# Output of a DFT surrogate for known or invented materials (not simulated directly)

According to ML-r2SCAN with HSE06 band edges, oxygen substituting for tin in Ag2MgSnS4 [I-4] (remark: further charges may be stable) has a (0/−) CTL above the VBM of 1.3 eV.
At the ML-DFT (r2SCAN) level, CaSc2S4 (101) [Pnma] (from the bulk band edges) shows an ionisation energy of 6.3 eV.
At the ML-hybrid DFT (HSE06) level, NiAlF6 [C2/m] shows a predicted Eg of 3.1 eV.
At the ML model of the study of a defect (r2SCAN, against HSE06's band edges) level, nitrogen at an interstitial site in AgInS2 [Pna21] (remark: further charges may be stable) shows a mid-gap defect formation energy in the most favourable chemical-potential limit of 3.7 eV.
At the ML-DFT (r2SCAN) level, a neutral Si vacancy in CrCoSi [Pnma] (Si-rich) shows an E_form of 4.0 eV.
According to ML-DFT (r2SCAN), La2Pt3CuGe4 [P-4m2] has a plasma energy of 4.7 eV.
At the ML-r2SCAN+U+rVV10 and HSE06 level, TlW2O2Cl7 [C2/c] shows an optical permittivity ε_opt of 3.8.
According to ML-r2SCAN+rVV10, Cs8NaY3Ag3PbBr23 [P212121] (remark: without LO-TO splitting) has a top zone-centre optical mode of 221 1/cm.